# Output of a DFT surrogate for possibly hypothetical materials (not calculations)

| compound | symmetry | case | functional | remark | result |
|---|---|---|---|---|---|
| LiSrYS3 | C2/m, no. 12 | - | ML-r2SCAN and r2SCAN+rVV10 | - | high-frequency dielectric constant 4.99 |
| KTa0.75Nb0.25O3/KNbO3 interface, (001) orientation, at the in-plane lattice constant of LaGaO3 | - | - | an ML model of a dielectric-dependent hybrid with spin–orbit coupling | this method failed a lab check | conduction-band edge of KNbO3 above that of KTa0.75Nb0.25O3 -0.45 eV |
| Ca3Zr4NiCl5F22 | P4/mmm, no. 123 | - | ML-DFT-r2SCAN | - | Drude plasma frequency 0.69 eV |
| Ga3Al8 | C2/m, no. 12 | (010) facet | ML-DFT-r2SCAN | - | vacuum work function 4.26 eV |
| Rb2BaP2O6 | R-3m, no. 166 | (0001) facet | ML-DFT-r2SCAN | - | specific surface energy 0.32 J m⁻² |
| NbCr2 on β-Ga2O3 (100) | - | - | ML-DFT-r2SCAN | - | interfacial energy -0.61 J m⁻² |
| C | P6_3/mmc, no. 194 | dilute Ir dopant | ML-r2SCAN+rVV10 | - | solution energy relative to the elemental solute 5.61 eV |
| KSr2TaGa2O8 | C2 | - | ML-DFT-r2SCAN | - | hole effective mass 4.5 m0 |